Surrogate-model predictions

Calculations on Be substituting for Hf next to an extra, interstitial H atom in ferroelectric orthorhombic HfO2 with ML-HSE06 yield a binding energy when E_F lies at the conduction band's bottom of 0.17 eV.